A fitted model's guesses (not simulated directly).

We ran ML-r2SCAN on orthorhombic Y3Zr4Sc2GaSi2 [Cmcm, No. 63] and found that its cohesive energy with spin-orbit coupling is 5.04 eV/atom. When monoclinic Sr3SeS3 [P21/m, No. 11] is calculated with ML-r2SCAN+rVV10, the cohesive energy with spin-orbit coupling is 4.65 eV/atom. We ran ML-r2SCAN+rVV10 on triclinic KTl3Mo2O2F8 [P-1, No. 2] and found that its cohesive energy with spin-orbit coupling is 4.33 eV/atom. When tetragonal AlRu2Sn [P4/mmm, No. 123] is calculated with ML-r2SCAN, the cohesive energy with spin-orbit coupling is 5.13 eV/atom. We ran ML-r2SCAN on Mg2Zn6Au [P-43n] and found that its cohesive energy with spin-orbit coupling is 1.96 eV/atom. We ran ML-r2SCAN+rVV10 on monoclinic Na4HoAl2Te6 [C2, No. 5] and found that its cohesive energy with spin-orbit coupling is 3.30 eV/atom. When CaSn2 [Cmmm] is calculated with ML-r2SCAN, the cohesive energy with spin-orbit coupling is 3.14 eV/atom. When trigonal BaLaGa2Sn2 [P-3m1, No. 164] is calculated with ML-r2SCAN, the cohesive energy with spin-orbit coupling is 3.65 eV/atom. When orthorhombic CsLaMnTe3 [Cmcm, No. 63] is calculated with ML-r2SCAN+rVV10, the cohesive energy with spin-orbit coupling is 3.88 eV/atom. When monoclinic InPtSn [P2/m, No. 10] is calculated with ML-r2SCAN+rVV10, the cohesive energy with spin-orbit coupling is 4.20 eV/atom. When tetragonal La2Al9Ga3Ni7 [P4/nmm, No. 129] is calculated with ML-r2SCAN, the cohesive energy with spin-orbit coupling is 4.43 eV/atom. We ran ML-r2SCAN on monoclinic Ti4Pd2Y3 [C2/m, No. 12] and found that its cohesive energy with spin-orbit coupling is 4.64 eV/atom. We ran ML-r2SCAN on orthorhombic Sr2Ge2Si [Cmmm, No. 65] and found that its cohesive energy with spin-orbit coupling is 3.70 eV/atom. When orthorhombic Ta3Nb3W4CN [Cmmm, No. 65] is calculated with ML-r2SCAN, the cohesive energy with spin-orbit coupling is 7.40 eV/atom. When cubic RbK2IrH6 [Fm-3m, No. 225] is calculated with ML-r2SCAN, the cohesive energy with spin-orbit coupling is 2.75 eV/atom. We ran ML-r2SCAN on hexagonal ZnFeSbAu8 [P63mc, No. 186] and found that its cohesive energy with spin-orbit coupling is 3.37 eV/atom.